* Ba3 O9 Te2 (P6₃/mmc, no. 194): ML-r2SCAN+rVV10 shifted to the HSE06 gap long-wavelength Δn 0.032
* Ir1 Ni6 Pd1 (I4/mmm, no. 139): ML-r2SCAN imaginary part of the interband dielectric function at 1.5 eV 34.5
* Sn3 Ta12 Zn1 (Pmmm, no. 47): ML-r2SCAN energy width ΔE of the hyperbolic window 0.000 eV
* Ge3 Lu2 Sb4 Te9 Tm18 (P6₃/mmc, no. 194): ML-r2SCAN+rVV10 E_coh with spin-orbit coupling 4.92 eV per atom